Estimated by a model fitted to DFT

SiC, Y_i in charge state +1, 4H by estimated r2SCAN => migration barrier 2.3 eV
zinc-blende ZnS, Zr_Zn bound to a nearest-neighbour Zn vacancy in charge state -2 by ML-estimated r2SCAN => hopping barrier for long-range diffusion 1.66 eV
quartz-type GeO2, mobile interstitial Mn, q = +1 by estimated r2SCAN => rate-limiting migration barrier 0.3 eV
anatase TiO2, Mo interstitial with charge +2 by ML-r2SCAN => long-range migration barrier 1.48 eV